Machine-learning estimates, not calculations

P21/m MoTe2(001) on R-3m CuRhO2(10-11); surrogate r2SCAN+rVV10 (remark: this method failed a lab check: work of separation); work of separation 0.56 J/m2
Pd(111) on Ru-ended RuSi(111) (caesium chloride structure); surrogate r2SCAN+rVV10 (remark: this method has passed no lab check, and failed one on pairs that react); work of separation 3.61 J/m2
rhombohedral Sr3P2O8 (01-15) with a cubic RbI (100) overlayer; surrogate r2SCAN+rVV10; work of separation 0.54 J/m2
cubic Ta (100) with a tetragonal HfH2 (101) overlayer; surrogate r2SCAN+rVV10; work of separation 2.98 J/m2
cubic In2O3 (110) with an orthorhombic V2C (110) overlayer; surrogate r2SCAN+rVV10 (remark: this method failed a lab check: work of separation); work of separation 4.04 J/m2
interface between Zr (0001) and PdCoO2 (01−12); surrogate r2SCAN+rVV10 (remark: this method has passed no lab check, and failed one on pairs that react); work of separation 4.18 J/m2
cubic Al (110) with a monoclinic Nb2Se (001) overlayer; surrogate r2SCAN+rVV10; work of separation 1.08 J/m2
R-3m Bi3Se4(0001) on P63/mmc VP(10-10); surrogate r2SCAN+rVV10; work of separation 1.42 J/m2
cubic PbSe (100) with a cubic MgSe (100) overlayer; surrogate r2SCAN+rVV10; work of separation 0.36 J/m2
interface between La (001) and SrO (110); surrogate r2SCAN+rVV10 (remark: this method failed a lab check: a work of adhesion's change between two substrates); work of separation 1.51 J/m2
cubic LaAlO3 (110) with a trigonal Nd2O2S (0001) overlayer; surrogate r2SCAN+rVV10; work of separation 1.46 J/m2
orthorhombic Ag2BaSnS4 (010) with a rhombohedral RbDyS2 (0001) overlayer; surrogate r2SCAN+rVV10; work of separation 0.35 J/m2
P-62m TaN(10-10) on I4/mcm Zr2Ni(110); surrogate r2SCAN+rVV10; work of separation 4.95 J/m2
cubic SrTl (111) with a tetragonal Pa (110) overlayer; surrogate r2SCAN+rVV10; work of separation 1.89 J/m2
rhombohedral Sb2Te2Se (0001) with a monoclinic NbTe2 (20-1) overlayer; surrogate r2SCAN+rVV10 (remark: this method failed a lab check: work of separation); work of separation 0.28 J/m2
trigonal Mg3Sb2 (0001) with an orthorhombic BaH2 (001) overlayer; surrogate r2SCAN+rVV10; work of separation 1.04 J/m2